Output of a DFT surrogate for known or invented materials:

Compound & Symmetry & Case & Method & Change of net moment [μB] \\
\hline
MoNi$_2$ & I4/mmm, No. 139 & neutral vacant Mo site (Vac$_{Mo}$), under molybdenum-rich conditions & ML-DFT-r2SCAN & 0.0 \\
Lu$_2$MoO$_6$ & C2/c, No. 15 & neutral vacant Mo site (Vac$_{Mo}$), under molybdenum-rich conditions & ML-DFT-r2SCAN & 0.1 \\
ordered Sb$_2$Se$_{2.625}$S$_{0.375}$ & P$\bar{1}$, No. 2 & neutral vacant Se site (Vac$_{Se}$), under selenium-rich conditions & ML-r2SCAN+rVV10 & 0.0 \\
Ba3Rh4Ag4 & Immm & neutral Ag vacancy, Ag-rich & ML-DFT-r2SCAN & 0.0 \\
Ni$_4$AuAl & P$\bar{1}$, No. 2 & neutral vacant Ni site (Vac$_{Ni}$), under nickel-rich conditions & ML-DFT-r2SCAN & -0.2 \\
Mo$_2$As & P$\bar{3}$1m, No. 162 & neutral vacant As site (Vac$_{As}$), under arsenic-rich conditions & ML-DFT-r2SCAN & 0.0 \\
ordered ZrGe$_{0.125}$Si$_{0.875}$ & P$\bar{1}$, No. 2 & neutral vacant Zr site (Vac$_{Zr}$), under zirconium-rich conditions & ML-DFT-r2SCAN & 0.0 \\
ZrIrAl & Amm2, No. 38 & neutral vacant Zr site (Vac$_{Zr}$), under zirconium-rich conditions & ML-DFT-r2SCAN & 0.0 \\